Predictions of a model fitted to DFT for possibly hypothetical materials (not calculations).

With ML-r2SCAN meta-GGA, we obtain for the neutral hafnium vacancy (V_{Hf}) in PbHfSi2O7 (C2, no. 5) (Hf-rich) a formation energy of 15.80 eV.

With ML-HSE06 hybrid DFT, we obtain for a neutral O vacancy in LiLaLu2O5 (P-1) (O-rich) a formation energy of 6.61 eV.

With ML-r2SCAN meta-GGA, we obtain for a neutral Ni vacancy in LiCo9Ni2Se8S8 (P-31m) (Ni-rich) a formation energy of 1.22 eV.

With ML-r2SCANh, we obtain for a neutral O vacancy in HoAsO3 (Pnma) (O-rich) a formation energy of 4.40 eV.

With ML-r2SCAN meta-GGA, we obtain for the neutral vanadium vacancy (Vac_{V}) in V3Se4 (P6_3/m, no. 176) (V-rich) a formation energy of 2.23 eV.

With ML-r2SCAN meta-GGA, we obtain for the neutral nitrogen vacancy (V_{N}) in Ca3Hf4FeN4 (C2, no. 5) (N-rich) a formation energy of 4.26 eV.

Calculations on the neutral germanium vacancy (V_{Ge}) in Ce2Zn3Ge6 (R-3m, no. 166) (Ge-rich) with ML-r2SCAN meta-GGA yield a formation energy of 0.84 eV.

With ML-r2SCAN meta-GGA, we obtain for the neutral nitrogen vacancy (V_{N}) in ordered Sc0.5Al0.5N (Pna2_1, no. 33) (N-rich) a formation energy of 4.85 eV.